Estimated by a model fitted to DFT

compound & functional & remark & work of separation W$_{sep}$ [J/m2] \\
\hline
P-4m2 InGaAs2(112) [zincblende (110)] on P63/mmc WSe2(0001) & ML-predicted r2SCAN+rVV10 & - & 0.28 \\
Fm-3m Cu(100) on Fd-3m Bi2Ru2O7(100) & ML-predicted r2SCAN+rVV10 & - & 1.61 \\
Fm-3m Xe(111) on P-3m1 Ge2Sb2Te5(0001) & ML-predicted r2SCAN+rVV10 & - & 0.2 \\
Y(0001)/quartz-structured GeO$_2$(0001) & ML-predicted r2SCAN+rVV10 & this method failed a lab check: a work of adhesion's change between two substrates & 3.21 \\